Approximate values from a learned model (not calculations)

At the ML-r²SCAN with HSE06's shift level, amorphous Zr26Si16As52Se6 (remark: a learned potential made the glass; this method failed a lab check) shows an estimated optical band gap (Tauc) of 1.89 eV.
At the ML-r²SCAN with HSE06's shift level, amorphous Si66B26Li8 oxide (remark: a learned potential made the glass; this method failed a lab check) shows an estimated optical band gap (Tauc) of 7.87 eV.
At the ML-r²SCAN with HSE06's shift level, a-P₄Te₁₄Se₈₂ (at.%) (remark: a learned potential made the glass; this method failed a lab check) shows an estimated optical band gap (Tauc) of 1.14 eV.
According to ML-r²SCAN with HSE06's shift, a-La₂O₃–SiO₂–B₂O₃ (39.9 mol% La₂O₃, 55.1 mol% SiO₂, 5.1 mol% B₂O₃) (remark: a learned potential made the glass; this method failed a lab check) has an estimated optical band gap (Tauc) of 6.05 eV.
At the ML-r²SCAN with HSE06's shift level, a-B₂O₃–SrO (60 mol% B₂O₃, 40 mol% SrO) (remark: a learned potential made the glass; this method failed a lab check) shows an estimated optical band gap (Tauc) of 6.80 eV.
At the ML-r²SCAN with HSE06's shift level, a-As₈₅Sb₁₅ (at.%) (remark: a learned potential made the glass; this method failed a lab check) shows an estimated optical band gap (Tauc) of 0.67 eV.
At the ML-r²SCAN with HSE06's shift level, amorphous Ta79Si21 oxide (remark: a learned potential made the glass; this method failed a lab check) shows an estimated optical band gap (Tauc) of 4.82 eV.
At the ML-r²SCAN with HSE06's shift level, amorphous B82Cr18 oxynitride with 30% N (remark: a learned potential made the glass; this method failed a lab check) shows an estimated optical band gap (Tauc) of 3.97 eV.
According to ML-r²SCAN with HSE06's shift, a-Ga₂O₃–Nb₂O₅ (84 mol% Ga₂O₃, 16 mol% Nb₂O₅) (remark: a learned potential made the glass; this method failed a lab check) has an estimated optical band gap (Tauc) of 4.15 eV.
According to ML-r²SCAN with HSE06's shift, a-Ga₄₉Ge₁₉Te₃₂ (at.%) (remark: a learned potential made the glass; this method failed a lab check) has an estimated optical band gap (Tauc) of 0.71 eV.
According to ML-r²SCAN with HSE06's shift, a-Ta₂O₅–SiO₂–Al₂O₃ (69.3 mol% Ta₂O₅, 24.6 mol% SiO₂, 6.1 mol% Al₂O₃) (remark: a learned potential made the glass; this method failed a lab check) has an estimated optical band gap (Tauc) of 4.79 eV.
At the ML-r²SCAN with HSE06's shift level, a-Al₀.₇₉Zr₀.₁₅Hf₀.₀₆O₀.₈₂N₀.₅₂ (remark: a learned potential made the glass; this method failed a lab check) shows an estimated optical band gap (Tauc) of 3.98 eV.
According to ML-r²SCAN with HSE06's shift, a-Si₀.₅₅Ti₀.₃₇Y₀.₀₈O₀.₇₈N₀.₇₈ (remark: a learned potential made the glass; this method failed a lab check) has an estimated optical band gap (Tauc) of 3.38 eV.
At the ML-r²SCAN with HSE06's shift level, a-SiO₂–BaO–CaO (79 mol% SiO₂, 14 mol% BaO, 7 mol% CaO) (remark: a learned potential made the glass; this method failed a lab check) shows an estimated optical band gap (Tauc) of 6.53 eV.
At the ML-r²SCAN with HSE06's shift level, a-Bi₂O₃–In₂O₃–HfO₂ (47 mol% Bi₂O₃, 27 mol% In₂O₃, 26.1 mol% HfO₂) (remark: a learned potential made the glass; this method failed a lab check) shows an estimated optical band gap (Tauc) of 3.27 eV.
At the ML-r²SCAN with HSE06's shift level, a-Al₂O₃–B₂O₃–SiO₂ (73.8 mol% Al₂O₃, 13.1 mol% B₂O₃, 13.1 mol% SiO₂) (remark: a learned potential made the glass; this method failed a lab check) shows an estimated optical band gap (Tauc) of 5.92 eV.
According to ML-r²SCAN with HSE06's shift, a-Zn₀.₈₁Ba₀.₁₉O₀.₅₃N₀.₃₁ (remark: a learned potential made the glass; this method failed a lab check) has an estimated optical band gap (Tauc) of 2.09 eV.
According to ML-r²SCAN with HSE06's shift, a-Si₁₃Sb₂₉Se₅₈ (at.%) (remark: a learned potential made the glass; this method failed a lab check) has an estimated optical band gap (Tauc) of 1.47 eV.
At the ML-r²SCAN with HSE06's shift level, a-Ge₅₇Si₁₄S₂₉ (at.%) (remark: a learned potential made the glass; this method failed a lab check) shows an estimated optical band gap (Tauc) of 0.76 eV.
At the ML-r²SCAN with HSE06's shift level, a-Al₂O₃–SiO₂–TiO₂–B₂O₃ (27.6 mol% Al₂O₃, 35.5 mol% SiO₂, 32.9 mol% TiO₂, 3.9 mol% B₂O₃) (remark: a learned potential made the glass; this method failed a lab check) shows an estimated optical band gap (Tauc) of 4.45 eV.
According to ML-r²SCAN with HSE06's shift, amorphous In72Zn21W7 oxide (remark: a learned potential made the glass; this method failed a lab check) has an estimated optical band gap (Tauc) of 2.47 eV.
According to ML-r²SCAN with HSE06's shift, a-Hf₀.₈₆La₀.₁₄O₁.₃₃N₀.₄ (remark: a learned potential made the glass; this method failed a lab check) has an estimated optical band gap (Tauc) of 3.83 eV.
According to ML-r²SCAN with HSE06's shift, amorphous Si80Nb15Al5 oxynitride with 40% N (remark: a learned potential made the glass; this method failed a lab check) has an estimated optical band gap (Tauc) of 3.56 eV.
At the ML-r²SCAN with HSE06's shift level, a-Ta₂O₅–MgO–ZrO₂ (34.2 mol% Ta₂O₅, 40.3 mol% MgO, 25.5 mol% ZrO₂) (remark: a learned potential made the glass; this method failed a lab check) shows an estimated optical band gap (Tauc) of 4.89 eV.